Rough figures, taken from calculations and perturbed at random

approximate HSE06 run on o-HfO2 (Pca21), nearest-neighbor pair of substitutional silicon on the hafnium sublattice and an aluminum atom occupying a hafnium site finished: (0/-1) level measured from the valence band maximum = 1.39 eV